A fitted model's guesses for known or invented materials (not simulated directly):

## K3Cu3P2 (R-3m), C substituting for P
ML-r²SCAN with HSE06 band edges results
remark: further charges may be stable
ε(-1/0) − E_v: 1.09 eV

## Tl3SiTe3 (P-1), Si on the Tl site
ML-DD-RSH-CAM results
remark: further charges may be stable
ε(-1/0) − E_v: 1.16 eV